Estimated by a model fitted to DFT

{"compound": "monoclinic Ga₂O₃", "system": "defect pair of the Mn interstitial and C on the O site", "method": "surrogate DFT-HSE06", "remark": "shallow levels aren't counted", "E(0/−1) - E_VBM [eV]": 3.82}
{"compound": "monoclinic HfO2", "space_group": "P21/c", "system": "Ca on Hf's site next to interstitial N", "method": "ML-DFT-HSE06", "remark": "shallow levels aren't counted", "E(0/−1) - E_VBM [eV]": 2.5}
{"compound": "zinc-blende GaAs", "space_group": "F-43m", "system": "F on As's site next to N on As's site", "method": "ML-DFT-HSE06", "remark": "shallow levels aren't counted", "E(0/−2) - E_VBM [eV]": 1.31}
{"compound": "4H-SiC", "system": "defect pair of the N interstitial and Sc on the Si site", "method": "estimated DFT-HSE06", "remark": "shallow levels aren't counted", "E(+2/+1) - E_VBM [eV]": 0.12}